# Predictions of a model fitted to DFT

Al14Ge2Ir2Au15 (space group C2/m) | ML-r²SCAN | plasma frequency: 4.62 eV
tetragonal CaCoPdIr2 (space group I-4m2) | ML-r²SCAN | plasma frequency: 3.39 eV
orthorhombic ZrTa3Nb6Al2Co6 (space group Fmm2) | ML-r²SCAN | plasma frequency: 2.20 eV
La2Pt6AlB (space group I4mm) | ML-r²SCAN | plasma frequency: 3.36 eV
monoclinic Sc8PdAg2 (space group C2/m) | ML-r²SCAN | plasma frequency: 1.48 eV
monoclinic Zr3Pd4As4 (space group Pm) | ML-r²SCAN | plasma frequency: 0.94 eV
orthorhombic CaGaPd (space group Pmma) | ML-r²SCAN | plasma frequency: 4.37 eV
cubic Cs4TlCd3F12 (space group Im-3m) | ML-r²SCAN | plasma frequency: 1.36 eV